Calculated results with some random noise added

{"formula": "monoclinic HfO2", "sg": "P21/c", "case": "C on O's site next to Ca on Hf's site", "xc": "approximate HSE06", "remark": "the host may rearrange around Ca_Hf(0)", "pairing energy for neutral pair from neutral constituents (energy cost of separating the pair) [eV]": 5.21}
{"formula": "wurtzite gallium(III) nitride", "case": "C–As complex (C_Ga–As_N)", "xc": "approximate HSE06", "remark": "As_N–C_Ga(+1) can rearrange into a lower defect; As_N–C_Ga can rearrange into a lower defect", "pairing energy for As_N^{×} + C_Ga^{•} -> (As_N–C_Ga)^{•} (energy cost of separating the pair) [eV]": 1.8}